# Output of a DFT surrogate for real and hypothetical materials (not first-principles results)

We ran ML-r2SCAN, quasi-harmonic to first order on Si3C4P (C2) and found that its average linear CTE at room temperature (r2SCAN) is 2.6 10⁻⁶/K.